crystal & symmetry & method & remark & result \\
\hline
(100) Sr$_2$AuIn$_7$ surface & P$\bar{4}$m2, No. 115 & ML-RPBE & - & adsorption energy of N by RPBE 0.66 eV \\
Y7Co2Te2 & Cm & ML-r2SCAN meta-GGA & - & energy of formation -0.58 eV per atom \\
Sr4TiCo3B8AsIr3 & P4/mmm & ML-PBEsol + SOC & - & resistivity at 300 K 36.2 μΩ cm \\
MgGa$_9$Al$_2$ & P6/mmm, No. 191 & ML-r2SCAN meta-GGA & - & plasma frequency 8.81 eV \\
amorphous 54.3B$_2$O$_3$-18.1Y$_2$O$_3$-27.6HfO$_2$ (mol%) & - & ML-r2SCAN+rVV10 & a learned potential made the glass & density 4.31 g/cm³ \\
monolayer BiOI on Ir(110) & - & ML-r2SCAN+rVV10 & - & unrelaxed work of separation 0.97 J/m² \\
EuInTiO$_5$ & C2/c, No. 15 & ML-HSE06 hybrid DFT & - & electronic permittivity 4.07 \\
monoclinic BaBiO$_3$(111)/tetragonal InGaSb$_2$(001) [zincblende (100)] & - & ML-r2SCAN+rVV10 with HSE06 band edges & - & valence offset (film less substrate) -0.85 eV \\
Y$_2$SbTeCl & R3m, No. 160 & ML-r2SCAN+rVV10 & - & hole mass 0.59 m_e \\
AuGa/Si(110) metal-semiconductor junction, with segregated Ag & - & ML-r2SCAN meta-GGA & - & interface energy 0.82 J/m² \\
1L-WSSe (Se side down)/Ir(111) & - & ML-r2SCAN+rVV10 & - & unrelaxed work of separation 0.98 J/m² \\
amorphous 35.5Ta$_2$O$_5$-25.8Al$_2$O$_3$-38.7TiO$_2$ (mol%) & - & ML-r2SCAN meta-GGA & a learned potential made the glass & static dielectric constant 16.2 \\